Learned estimates of DFT results (not simulated directly)

## strontium orthoborate (C2/m, no. 12)
ML-HSE06 results
predicted min. direct gap: 5.28 eV